Estimates, from a fitted model

Using Mo2S3Se2Sn? Its ML-estimated coefficient of thermal expansion is 5.1 10⁻⁶ K⁻¹. FeCoNiEr is known to have a room-temperature ML-estimated coefficient of thermal expansion of 11 10⁻⁶/K.